| Crystal | Symmetry | Case | Theory | Remark | Result |
|---|---|---|---|---|---|
| amorphous In₀.₄₆Sn₀.₂₈Ge₀.₂₆O₁.₇₇ | - | - | ML-r2SCAN+rVV10 | a learned potential made the glass | density 6.2 g/cm³ |
| Pb(111)/orthorhombic perovskite-type SrHfO₃(001) | - | - | ML-r2SCAN+rVV10 | this method failed a lab check | work of separation 0.6 J/m² |
| Pm-3m Ti3AlN(100) on P-3m1 Ge2As2Te5(0001) | - | - | ML-r2SCAN+rVV10 | this method failed a lab check | work of separation 1.6 J/m² |
| (011̄5) ScAl₂CON surface | No. 166 | - | ML-r²SCAN | - | surface energy 2.1 J/m2 |
| amorphous W59Ta34Al7 | - | - | ML-r²SCAN | a learned potential made the glass | density 16.4 g/cm³ |
| CoAgO3F·3H2O | P-1 | (010) surface, from the bulk band edges | ML-r2SCAN+U+rVV10 | - | ionization energy 6.0 eV |
| YSbO₄ | No. 15 | - | ML-r²SCAN | - | hole mass 3 m_e |
| Ca₆PtSb₂ | No. 189 | - | ML-r²SCAN | - | phonon-limited resistivity at 300 K 92 μΩ cm |
| (1 1 2) Ca₄HoTi₇Al₁₅Si₇Mo₇ surface | No. 62 | - | ML-r²SCAN | - | work function 3.8 eV |
| amorphous Pt₀.₆₄W₀.₁P₀.₂₆ | - | - | ML-r²SCAN | a learned potential made the glass; the modulus is about 15% above a fully relaxed glass's | Young's modulus 114 GPa |
| LaBiRuO₅ | No. 2 | - | ML-r2SCAN+rVV10, quasi-harmonic to first order | - | mean linear thermal expansion at 300 K by r2SCAN 6 10⁻⁶/K |
| FeSi₃ | No. 15 | - | ML-r²SCAN | - | plasma frequency 1.7 eV |